* MoTa₂C₂ (P6₃/mmc), neutral V_Mo center, molybdenum-rich environment: ML-r2SCAN meta-GGA defect formation enthalpy ΔH_f 2.55 eV
* Cr₂AlC(0001)/MgSc₂S₄(100) contact: ML-r²SCAN+rVV10 with HSE06 band edges (remark: this method failed a lab check) n-type SBH 0.42 eV
* ZnS₀.₃₁₂₅Se₀.₁₈₇₅Te₀.₅–In₀.₁₈₇₅Al₀.₈₁₂₅As₀.₃₁₂₅P₀.₆₈₇₅ heterointerface grown on GaAs(110): ML-HSE06+SOC (remark: this method failed a lab check) CBO (In₀.₁₈₇₅Al₀.₈₁₂₅As₀.₃₁₂₅P₀.₆₈₇₅ relative to ZnS₀.₃₁₂₅Se₀.₁₈₇₅Te₀.₅) -0.28 eV
* ZrNi/6H-SiC(0001) contact: ML-r²SCAN with HSE06 band edges (remark: this method failed a lab check) n-type SBH 0.88 eV
* YPb3 on Si(111): ML-r2SCAN meta-GGA interfacial energy γ 0.33 J m-2
* amorphous W86Te14 oxide: ML-r2SCAN meta-GGA (remark: a learned potential made the glass) static dielectric constant 14.1
* Sc₄As₃ (I4/mmm): ML-r2SCAN meta-GGA estimated bandgap 0.00 eV
* BaLi₃Ge₂ (I4̄3m): ML-GGA-PBEsol estimated bandgap 0.00 eV
* CsB₅S₈ (P1̄), (1̄11) surface plane, from the bulk band edges: ML-r2SCAN meta-GGA ionization potential (IP) 5.94 eV
* Ag₂TlAsS₄ (I4̄2m), (102) surface plane: ML-r2SCAN meta-GGA ionization potential (IP) 5.47 eV
* Li₂Te(111)/Ge(100) interface, coincidence cell 3: ML-r²SCAN+rVV10 (remark: this method failed a lab check) work of separation W_sep 0.55 J m-2
* BaGeAs₄O₈ (Imm2): ML-HSE06 hybrid DFT estimated bandgap 4.32 eV
* YMg(110)/Ba₃P₁₄(010) interface: ML-r²SCAN+rVV10 (remark: this method failed a lab check) work of separation W_sep 1.93 J m-2
* CuTi₃₂C₂₈ (R32): ML-r2SCAN meta-GGA bulk elastic modulus 229 GPa
* In2HfI4Br2 (C2/m): ML-r²SCAN+rVV10 electron effective mass 0.98 mₑ
* Sn₃Au₄ (I4̄3d), (100) surface plane: an ML model of the study of adsorption in HSE06+D4 (starting from r²SCAN's structures) HSE06-D4 adsorption energy of CO -0.35 eV
* ThPN₃ (C2/c): ML-r2SCAN meta-GGA electron effective mass 1.56 mₑ
* Ga (I4/mmm), Ir at infinite dilution: ML-r2SCAN meta-GGA solution energy relative to the elemental solute -0.63 eV
* PNF₂ (Cmc2₁), O_F center, at the chemical potential limit most favorable to the defect: ML-r²SCAN with HSE06 band edges (remark: further charges may be stable) defect formation energy at mid-gap 1.27 eV
* NaH₃FPO₄ (P2₁/c): ML-r2SCAN meta-GGA (remark: without LO-TO splitting) highest optical phonon frequency at Γ 3202 cm⁻¹
* CsFeNiP2 (P-4): ML-r2SCAN meta-GGA estimated bandgap 0.00 eV
* La2YTa3O12 (P-42m): ML-r2SCAN meta-GGA static relative permittivity 40.4
* InCsO₂ (C2), (102̄) surface plane: ML-r²SCAN+rVV10 E_surf 0.79 J m-2
* Nb₂Ti₂₄O₅₃ (C2), neutral V_O center, oxygen-rich environment: ML-r²SCAN+U defect formation enthalpy ΔH_f 1.59 eV